| crystal | space group | case | method | remark | result |
|---|---|---|---|---|---|
| amorphous SiO2/HfO2 interface modified by an oxide layer of 75 at.% W and 25 at.% Ba on a cation basis | - | - | ML-r²SCAN | a learned potential made the glass; this method failed a lab check; the HfO2 is largely crystalline | ΔVth -0.631 V |
| Au3In on Cd2SeTe(001) | - | - | ML-r²SCAN | - | interface energy per unit area 0.37 J m-2 |
| Pd2IrTe6 (palladium iridium telluride) | Pm | - | ML-r2SCAN+rVV10 | - | predicted bandgap 0.00 eV |
| Ni(111) coating on FeB-structured ZrSi(111) | - | - | ML-r2SCAN+rVV10 | this method failed a lab check | work of separation 3.93 J m-2 |
| LaO(ClO3) | Aem2 | - | ML-r2SCAN+D4 | - | G 27.6 GPa |
| Cs2NaNbF6 (cesium sodium niobium fluoride) | Ama2 | (211) face, from the bulk band edges | ML-HSE | - | ionization potential 3.42 eV |
| intermetallic Zr5NbRu6 (123) | Immm | - | ML-r²SCAN | - | E_vac − EF 4.20 eV |
| interface between ZrGe and GaN(10-10) | - | - | ML-r2SCAN with HSE06 band edges | this method failed a lab check | electron injection barrier 0.77 eV |
| amorphous Si0.82Sc0.18O1.32N0.39 | - | - | ML-r²SCAN | a learned potential made the glass | E_form -2.54 eV atom⁻¹ |
| Hg3BeS4 (mercury beryllium sulfide) | I-42m | (001) face | ML-r2SCAN+rVV10 | - | ionization potential 5.76 eV |
| bilayer BiYTe3 | - | - | ML-r2SCAN+rVV10 | this method failed a lab check | work of separation 0.273 J m-2 |
| intermetallic Ba4Sc3In2 | C2/m | - | ML-r²SCAN | - | G 12.4 GPa |
| MnF2(100) with a CrSb(10-10) overlayer | - | - | ML-r2SCAN+rVV10 | this method failed a lab check | work of separation 0.57 J m-2 |
| amorphous Si55Nb45 oxynitride with 18% N | - | - | ML-HSE | a learned potential made the glass | predicted Eg including tail states 3.27 eV |
| Sr4TlIrO8 | Cmmm | (010) surface | ML-r²SCAN | - | ionization potential 3.27 eV |
| amorphous Ta37P34B22Ba7 oxide | - | - | ML-r2SCAN+rVV10 | a learned potential made the glass | density 4.69 g/cm^3 |
| ML arsenene supported on Y(10-10) | - | - | ML-r2SCAN+rVV10 with HSE06 band edges | this method failed a lab check | electron injection barrier 1.28 eV |
| fcc Co(100)/GeAsSe(001) | - | - | ML-r2SCAN+rVV10 with HSE06 band edges | this method failed a lab check | electron injection barrier 1.25 eV |
| Na3Sr10Mn2Cr3F36 | P-1 | - | ML-r2SCAN+rVV10 | - | hole mass 48 m0 |
| TbHg(110)/Ag2O3(010) | - | - | ML-r2SCAN+rVV10 with HSE06 band edges | this method failed a lab check; 4f levels left out | electron injection barrier 0.21 eV |
| amorphous Si0.52Hf0.33Al0.15O0.77N0.77 | - | - | ML-r2SCAN+rVV10 | a learned potential made the glass | elastic modulus 158 GPa |
| CrAu/a-HfO2 | - | - | ML-r²SCAN | a learned potential made the glass | unrelaxed Wad 1.59 J m-2 |
| amorphous Si86Sr14 oxynitride with 29% N | - | - | ML-HSE | a learned potential made the glass | predicted Eg including tail states 4.43 eV |
| ordered Hf0.5Zr0.5I4 | P2 | - | ML-HSE | - | predicted bandgap 2.64 eV |
| amorphous Se61Te22Sb10Ge7 | - | - | ML-HSE | a learned potential made the glass | predicted electronic gap not counting tail states 1.62 eV |
| amorphous S44Te43Sb11As2 | - | - | ML-r2SCAN+D3 | a learned potential made the glass | E_form 0.03 eV atom⁻¹ |
| Mg3P2 (magnesium phosphide) | Ia-3 | phosphorus-site carbon | ML-r2SCAN with HSE06 band edges | further charges may be stable | acceptor level (0/-1) above Ev 0.55 eV |
| Ti in Ru at 750 K | - | - | ML-r²SCAN | - | intergranular segregation free energy -0.28 eV |
| Al3Ga2Co10Se5 | Fm-3m | - | ML-r²SCAN | - | E_form -0.24 eV atom⁻¹ |
| Cu(110)/Bi2O2Se(103) | - | - | ML-r2SCAN+rVV10 with HSE06 band edges | this method failed a lab check | electron injection barrier -0.45 eV |
| amorphous SiO2-MgO-Ta2O5-TiO2 (21.6 mol% MgO, 13 mol% TiO2 and 8.1 mol% Ta2O5, balance SiO2) | - | - | ML-HSE | a learned potential made the glass | predicted Eg including tail states 4.57 eV |
| amorphous Se66Ge23Te11 | - | - | ML-r2SCAN+rVV10 | a learned potential made the glass | E_form -0.11 eV atom⁻¹ |